Estimates from a network trained on simulations

Calculations on tetragonal V7Cr28Ge5Pt4Au7 (I4/mmm) with ML-r2SCAN meta-GGA yield a reflectivity at 650 nm of 54.0 %.
With ML-r2SCAN meta-GGA, we obtain for cubic Nb2Fe21Si3Ge3 (Fm-3m) a degree of transport spin polarisation of 54 %.